Properties predicted by machine learning for real and hypothetical materials:

[ML-r²SCAN+rVV10 with HSE06 band edges] Rh (100) [Fm-3m]/NdCuS2 (110) [P21/c] (remark: this method failed a lab check; 4f levels left out): n-type barrier height = 0.8 eV
[ML-r²SCAN+rVV10 with HSE06 band edges] NdSb (100) [Fm-3m]/PdP2O6 (010) [Pmna], lattice match 2 (remark: this method failed a lab check; 4f levels left out): n-type barrier height = 1.7 eV
[ML-r²SCAN+rVV10 with HSE06 band edges] VTc (110) [Pm-3m]/MgS (100) [Fm-3m], lattice match 2 (remark: this method failed a lab check): n-type barrier height = 0.5 eV
[ML-r²SCAN+rVV10 with HSE06 band edges] Fm-3m Ag(111) on R-3m B6O(10-11) (remark: this method failed a lab check): n-type barrier height = 1.7 eV
[ML-r²SCAN+rVV10 with HSE06 band edges] Fddd TiSi2(010) on Pnma SnS(100) (remark: this method failed a lab check): n-type barrier height = 0.5 eV
[ML-r²SCAN+rVV10 with HSE06 band edges] Ta (111) [Im-3m]/YOF (0001) [R-3m] (remark: this method failed a lab check): n-type barrier height = 1.9 eV
[ML-r²SCAN+rVV10 with HSE06 band edges] FePd (100) [P4/mmm]/SiGe (110) [F-43m] (remark: this method failed a lab check): n-type barrier height = 0.8 eV
[ML-r²SCAN+rVV10 with HSE06 band edges] P63/mmc Co(0001) on Cccm SrGa2Te4(110), fit 2 (remark: this method failed a lab check): n-type barrier height = 0.0 eV
[ML-r²SCAN+rVV10 with HSE06 band edges] NbAu2 (10-10) [P6/mmm]/YF3 (101) [Pnma] (remark: this method failed a lab check): n-type barrier height = 2.8 eV
[ML-r²SCAN+rVV10 with HSE06 band edges] Ra (111) [Im-3m]/Al2O3 (01-12) [R-3c] (remark: this method failed a lab check): n-type barrier height = 2.7 eV
[ML-r²SCAN+rVV10 with HSE06 band edges] Au (100) [Fm-3m]/PbSe (100) [Fm-3m] (remark: this method failed a lab check): n-type barrier height = 0.0 eV
[ML-r²SCAN+rVV10 with HSE06 band edges] VN (100) [Fm-3m]/ZnGeP2 (110) [I-42d] (remark: this method failed a lab check): n-type barrier height = 1.2 eV
[ML-r²SCAN+rVV10 with HSE06 band edges] Pd4Se (001) [P-421c]/HoNiSb (100) [F-43m] (remark: this method failed a lab check; 4f levels left out): n-type barrier height = 0.3 eV
[ML-r²SCAN+rVV10 with HSE06 band edges] Pd3B (010) [Pnma]/Sc2Si2O7 (110) [C2/m] (remark: this method failed a lab check): n-type barrier height = 2.1 eV
[ML-r²SCAN+rVV10 with HSE06 band edges] Al (100) [Fm-3m]/LaAlO3 (11-20) [R-3c] (remark: this method failed a lab check): n-type barrier height = 0.9 eV
[ML-r²SCAN+rVV10 with HSE06 band edges] NbTe4 (100) [P4/mcc]/PbTiO3 (210) [P4mm] (remark: this method failed a lab check): n-type barrier height = 2.1 eV